Surrogate-model predictions

CrB4(001) (Pnnm)/TeO3(01-12) (R-3c) stack | surrogate r2SCAN+rVV10 (remark: this method failed a lab check: work of separation) | work of separation 4.09 J/m2
Ag3Sn(021) (Pmmn)/Ta3B2(110) (P4/mbm) stack | surrogate r2SCAN+rVV10 | work of separation 3 J/m2
TiAl-terminated Ti3AlC(001)/Y(0001) interface | surrogate r2SCAN+rVV10 (remark: this method has passed no lab check, and failed one on pairs that react) | work of separation 2.49 J/m2
K(110) on GeO2(100) (rutile structure) | surrogate r2SCAN+rVV10 (remark: this method failed a lab check: a work of adhesion's change between two substrates) | work of separation 1.11 J/m2
C2 Ni5Ge3(100) on Pnnm NiSb2(101) | surrogate r2SCAN+rVV10 | work of separation 2.32 J/m2
Ni2Si(100) (Pnma)/YSi2(10-11) (P6/mmm) stack | surrogate r2SCAN+rVV10 | work of separation 3.08 J/m2
P21/m TaS3(10-2) on Pnma NiSi(001) | surrogate r2SCAN+rVV10 | work of separation 1.35 J/m2
ScPt3(111) (Pm-3m)/CaSnO3(0001) (R-3) stack | surrogate r2SCAN+rVV10 (remark: this method failed a lab check: work of separation) | work of separation 1.45 J/m2
Ni2Si(101) (Pnma)/VN(100) (Fm-3m) stack | surrogate r2SCAN+rVV10 | work of separation 2.13 J/m2
Rh(001) on Li2O(111) (antifluorite structure) | surrogate r2SCAN+rVV10 (remark: this method failed a lab check: a work of adhesion's change between two substrates) | work of separation 1.05 J/m2
Ta(100) (Im-3m)/WSi2(001) (I4/mmm) stack | surrogate r2SCAN+rVV10 | work of separation 5.07 J/m2
Cu(111) (Fm-3m)/Sr2PdO3(001) (Immm) stack | surrogate r2SCAN+rVV10 (remark: this method failed a lab check: work of separation) | work of separation 0.84 J/m2
PdCu3(100) (Pm-3m)/TiRe(110) (Pm-3m) stack | surrogate r2SCAN+rVV10 | work of separation 4.25 J/m2
BeAl2O4(101)/Tl(0001) interface | surrogate r2SCAN+rVV10 (remark: this method failed a lab check: a work of adhesion's change between two substrates) | work of separation 0.64 J/m2
HfIr3(100) (Pm-3m)/LiCoO2(10-14) (R-3m) stack | surrogate r2SCAN+rVV10 (remark: this method failed a lab check: work of separation) | work of separation 3.64 J/m2
Cr3C2(001) (Pnma)/MgGeN2(010) (Pna21) stack | surrogate r2SCAN+rVV10 (remark: this method failed a lab check: work of separation) | work of separation 3.13 J/m2